hexagonal Nb4AlC3 (0001) on a tetragonal CuAlSe2 (110) substrate was studied in ML-r2SCAN+rVV10, where its interface dipole equals 0.29 eV.